Machine-learning estimates, not calculations

We ran ML-predicted r2SCAN+rVV10 on Pb(111) on Al-ended AlB2(0001) (aluminium diboride structure) (remark: this method has passed no lab check, and failed one on pairs that react) and found that its work of separation is 1.03 J/m².
We ran ML-predicted r2SCAN+rVV10 on Ag (001) on V-terminated A15-structured V3Si (111) (remark: this method has passed no lab check, and failed one on pairs that react) and found that its work of separation is 2.66 J/m².
When cubic K2SiF6 (111)/wurtzite-derived Mg2PN3 (100) is calculated with ML-predicted r2SCAN+rVV10, the work of separation is 0.43 J/m².
When cubic LaSn3 (100)/rhombohedral AgInO2 (01-12) is calculated with ML-predicted r2SCAN+rVV10 (remark: this method failed a lab check: work of separation), the work of separation is 1.45 J/m².
When AlB2-type ThNi2 (10-10)/fluorite-type NiSi2 (111) is calculated with ML-predicted r2SCAN+rVV10, the work of separation is 4.61 J/m².
When cubic TaC (100)/B27-TiB (101) is calculated with ML-predicted r2SCAN+rVV10, the work of separation is 3.45 J/m².
We ran ML-predicted r2SCAN+rVV10 on orthorhombic YGe (001)/fcc Ac (111) and found that its work of separation is 1.53 J/m².
When CsCl-type HoHg (100)/orthorhombic antiperovskite Ba3GeO (010) is calculated with ML-predicted r2SCAN+rVV10 (remark: this method failed a lab check: work of separation), the work of separation is 1.57 J/m².